Estimates, from a fitted model

Columns: ML-estimated band gap [eV]; ML-estimated formation enthalpy [eV/atom]; ML-estimated melting point T_m [K]; ML-estimated thermal conductivity [W/(m K)]; ML-estimated Debye temperature θ_D [K]
Ge2MnSe6Tl2, 1.62 -0.46 850 0.57 156
Ga4Te13Zn7, 1.64 -0.52 1200 3.5 212
Hg0.96Zn0.04Te, 0.13 -0.17 900 1.2 140
BrH3Na4O3, 5.00 -1.53 750 3.0 281
Cs2Yb14FeTe23, 0.61 -1.40 1400 0.66 150
Cs4GeSe4, 2.48 -1.22 960 0.50 122
MnAs0.2P0.8S3, 2.64 -0.65 1000 2.9 264
HgSb, 0.42 0.01 540 3.5 140
Sr3CrN2.8As0.2, 0.59 -0.99 1600 1.9 316
BiNa6Se6 (#62), 1.41 -0.96 900 0.64 196
Cl0.92O0.08 (Cmce), 3.10 -0.17 190 1.2 142
CuAl2Sb0.75As0.25Se2, 1.63 -0.62 1300 3.0 291
Ba1.94Sr0.06LaAg5S6, 2.01 -1.22 1400 0.48 220
CsTl0.84Br0.25Cl2.75, 2.41 -1.50 670 0.39 127
Rb3Bi1.56Sb0.44Br9, 2.41 -1.29 890 0.28 130
SrIn1.75Ga0.25O4, 3.73 -2.34 1900 2.9 413
Ti7Ga2O15, 0.63 -3.02 1900 2.8 623
S4SiZn2, 3.70 -0.97 1400 3.1 340
Cu2NiSnO4, 1.82 -1.22 1400 4.6 366
Ge2MoO5, 2.52 -1.84 1200 4.7 400
ClInS, 3.29 -1.04 950 2.0 197
Bi4CaCdGe2Se11, 0.88 -0.54 1000 0.46 186
Mn0.6Nb2Co0.4S6, 0.96 -1.03 1300 3.6 301
NiO10Te2Tl6, 2.41 -1.02 1000 1.0 196